Surrogate-model predictions

Task: estimate the ML-estimated r²SCAN+rVV10 result for Pm-3m ZrRh3(110) on I4/mcm Ta2B(101).
Answer: work of separation W_sep 6.47 J m⁻²